Surrogate-model predictions for possibly hypothetical materials (not calculations):

According to ML-r²SCAN+D3, glassy arsenic-tellurium-selenium (27 at.% As, 58 at.% Te and 15 at.% Se) (remark: a learned potential made the glass) has an estimated E<sub>g</sub> (without band tails) of 1.04 eV.